Estimated by a model fitted to DFT

Crystal & Space group & Case & Method & Remark & Result \\
\hline
α-quartz SiO$_2$ & P3$_2$21 & F$_{\mathrm{i}}$-Sr$_{\mathrm{Si}}$ & ML-estimated HSE06 hybrid DFT & - & binding energy (positive if they attract) (between neutral defects) 2.3 eV \\
InGaZnO$_4$ & P2/m & Na$_{\mathrm{Ga}}$-Be$_{\mathrm{In}}$, atomically ordered alloy & surrogate HSE06 hybrid DFT & shallow levels aren't counted & transition level below conduction band (0/-1) 2.1 eV \\
AlN & - & Na$_{\mathrm{i}}$-Fe$_{\mathrm{Al}}$ & surrogate HSE06 hybrid DFT & shallow levels aren't counted & transition level above valence band (0/-1) 5.53 eV \\
monoclinic HfO2 & P21/c & Al on Hf's site next to Si on O's site & surrogate HSE06 hybrid DFT & shallow levels aren't counted & transition level above valence band (+1/-1) 3.51 eV \\
β-Ga$_2$O$_3$ & - & He hopping between interstitial positions, neutral charge state & ML-r2SCAN meta-GGA & - & migration barrier 0.55 eV \\
HfZrO4 & Pc & Mg on Zr's site next to interstitial Be, an ordered alloy & ML-estimated HSE06 hybrid DFT & shallow levels aren't counted & transition level above valence band (0/-2) 4.94 eV \\
3C-SiC & F-43m & Be on Si's site next to Cl on C's site & estimated HSE06 hybrid DFT & shallow levels aren't counted & transition level above valence band (+1/-1) 2.22 eV \\
corundum (Al$_2$O$_3$) & - & K$_{\mathrm{i}}$-C$_{\mathrm{O}}$ & estimated HSE06 hybrid DFT & shallow levels aren't counted & transition level above valence band (+3/+1) 2.54 eV \\
MgO & Fm-3m & Al on Mg's site next to interstitial Mg & ML-estimated HSE06 hybrid DFT & - & binding energy (positive if they attract) (Fermi level at the valence band's top) -0.74 eV \\
Si & - & complex of substitutional Zn and substitutional vanadium & estimated HSE06 hybrid DFT & - & binding energy (positive if they attract) (vanadium_Si(0) + Zn_Si(-1) → vanadium_Si–Zn_Si(-1)) 1.59 eV \\
c-BN & - & Ge$_{\mathrm{B}}$-Fe$_{\mathrm{B}}$ & ML-estimated HSE06 hybrid DFT & shallow levels aren't counted & transition level below conduction band (0/-1) 0.15 eV \\
C-type Sc$_2$O$_3$ & - & Si$_{\mathrm{Sc}}$-Sb$_{\mathrm{Sc}}$ & ML-estimated HSE06 hybrid DFT & shallow levels aren't counted & transition level above valence band (+3/+1) 3.24 eV \\
monoclinic ZrO$_2$ & P2$_1$/c & Te$_{\mathrm{O}}$-Hf$_{\mathrm{Zr}}$ & ML-predicted HSE06 hybrid DFT & - & binding energy (positive if they attract) (Hf_Zr(0) + Te_O(+4) → Hf_Zr–Te_O(+4)) 0.16 eV \\
Ge & - & Pd$_{\mathrm{Ge}}$-Al$_{\mathrm{Ge}}$ & ML-estimated HSE06 hybrid DFT & shallow levels aren't counted & transition level above valence band (-1/-2) 0.75 eV \\
GaN & - & Ti$_{\mathrm{Ga}}$-Li$_{\mathrm{Ga}}$ & ML-HSE06 hybrid DFT & shallow levels aren't counted & transition level below conduction band (+1/0) 3.05 eV \\
rutile GeO$_2$ & P4$_2$/mnm & complex of vanadium at an interstitial site and C at an interstitial site & estimated HSE06 hybrid DFT & shallow levels aren't counted & transition level above valence band (+3/+2) 2.15 eV \\
InP & - & V$_{\mathrm{P}}$-C$_{\mathrm{In}}$ & estimated HSE06 hybrid DFT & - & binding energy (positive if they attract) (C_In(+1) + v_P(+1) → C_In–v_P(+2)) 0.83 eV \\
bixbyite In$_2$O$_3$ & - & V$_{\mathrm{In}}$-mediated Cu$_{\mathrm{In}}$ diffusion, 4- charge state & ML-r2SCAN meta-GGA & - & migration barrier 1.85 eV \\
zinc-blende GaAs & F-43m & Ge on Ga's site next to Mo on Ga's site & ML-HSE06 hybrid DFT & - & binding energy (positive if they attract) (Fermi level at the conduction band's bottom) 0.31 eV \\
ZnO & - & Fe$_{\mathrm{i}}$-V$_{\mathrm{O}}$ & surrogate HSE06 hybrid DFT & - & binding energy (positive if they attract) (v_O(+2) + Fe_i(+1) → v_O–Fe_i(+3)) -0.48 eV \\
cuprite Cu$_2$O & - & Sn$_{\mathrm{Cu}}$-Br$_{\mathrm{O}}$ & surrogate HSE06 hybrid DFT & - & binding energy (positive if they attract) (Br_O(+1) + Sn_Cu(+1) → Br_O–Sn_Cu(+2)) -0.83 eV \\
2H-MoS$_2$ & - & I$_{\mathrm{S}}$-Cl$_{\mathrm{S}}$ & ML-predicted HSE06 hybrid DFT & shallow levels aren't counted & transition level above valence band (+2/+1) 0.57 eV \\
hexagonal La2O3 & P-3m1 & Al on La's site next to La on O's site & estimated HSE06 hybrid DFT & shallow levels aren't counted & transition level above valence band (+5/+3) 2.4 eV \\
anatase (TiO$_2$) & - & Cu$_{\mathrm{i}}$-Mo$_{\mathrm{Ti}}$ & ML-HSE06 hybrid DFT & - & binding energy (positive if they attract) (Mo_Ti(+1) + Cu_i(+1) → Mo_Ti–Cu_i(+2)) 0.01 eV \\